Estimated by a model fitted to DFT

Crystal  Functional  W_sep [J m-2]
LaNi2(110)/Ta5N6(10-10)  ML-predicted r2SCAN+rVV10  3.28
trinickel phosphide (100)/terbium monotelluride (100)  ML-predicted r2SCAN+rVV10  2.18